Estimates, from a fitted model

# ML-estimated Debye temperature [kelvins]; ML-estimated volume per atom [Å³]
TiZrHf: 248 21.2
N3Rh0.08Au0.92: 163 15.81
Co₂KP₂: 342 17.48
Al₅SiInFeMnNi: 413 14.73
Hf₂Nd₂S₇: 288 21.7
Ga₃Si₃PO₁₃: 474 12.97
Fe₄SrP₁₂: 654 14.18
Ag₃LaC₄O₁₂: 298 12.45
AlSbOS₃ [P1]: 239 23.8
GeSbTe₃: 174 31.3
LaMn4P12: 640 14.72
Ni₂In₂Ba: 202 22.9
GdPrO₃: 388 15.10
Sr₂Cu₂NiSe₂Li₂: 246 20.5
PdAl₂: 356 16.73
Nb0.25Ti0.75FeSb [F-43m]: 355 17.40
Ga₄MgEr: 314 19.13
SrBRu: 255 20.9
W₂N: 405 11.91
Pd₂Fe₂Li: 306 13.55
MoBe [P2₁3]: 598 11.77
HoPd₂Si: 270 17.11
Mo₂CaAs₂: 281 19.20
Sn₂NiCs₂: 128 38.3
Sn₄Y₅Ce₂ [R3̄m]: 241 29.2
Tb2Mn3Ag9P7: 250 17.56
AlNH₁₂C₃ [P2₁/m]: 316 9.64
CoBO₃: 741 8.10
Si0.33Ge0.77Rh: 352 14.55
CaPd₁.₉Pt₀.₁P₂: 295 16.44
Pb₂RhO₄: 219 15.17
Mo2Ga2Ru3: 417 14.30